Estimates, from a fitted model

# ML-estimated band gap [electronvolts]
Sr$_{0.7}$Mg$_{0.3}$Cl$_2$: 7.23
Ga$_{0.1}$In$_{0.9}$As: 0.48
Ti$_2$PtS$_6$: 0.64
EuInCuS3: 1.99
CaMgBiCl: 1.31
In$_{0.8}$Ga$_{0.22}$As$_{0.2}$P$_{0.78}$: 1.47
Zn0.72Ba0.28O: 3.61
WS1.2O0.8: 1.90
Nd$_2$Sn$_3$GeS$_8$: 1.83
TiV$_2$GaCl$_3$O$_{16}$: 2.92
Sr$_3$In$_2$S$_2$Cl$_8$: 3.65
BeP$_2$S$_6$: 3.06
KEuBr3: 3.02
EuIr$_4$In$_{1.88}$Cd$_{0.12}$Ge$_4$: 0.24
Sr2Mn0.02ZnCu1.98Se2O2: 2.16
Mn$_{0.12}$Zn$_{0.88}$S: 3.45
La1.12Gd0.08Sr2.7IrO7.35: 1.18
Mn$_2$Cr$_4$Fe$_2$O$_{11}$: 1.54
Cd$_3$AsP: 0.22
In8S2.49Te12.51: 1.08
Al0.88B0.12N [P63mc]: 5.85
SrCdS$_2$: 2.82
Cs$_2$Se$_8$Sn$_3$Sr [P2$_1$2$_1$2$_1$, No. 19]: 2.00
FeCu0.96Zn0.04SO: 0.76
Tl$_2$Ge$_3$Te$_6$: 0.72
Cd0.96Mg0.04Al2C2: 1.92
Na$_2$Si$_{1.9}$Sn$_{0.1}$Hg$_3$S$_8$: 2.84
Nb$_{0.02}$MnV$_{1.98}$S$_6$: 0.71
NaTe$_3$ [P$\bar{3}$c1, No. 165]: 0.72
In$_2$FeS$_{0.1}$Se$_{3.9}$: 1.20
KCd$_4$Cl$_9$: 4.96
Fe$_{1.9}$Cu$_{0.1}$Mo$_3$O$_8$: 1.07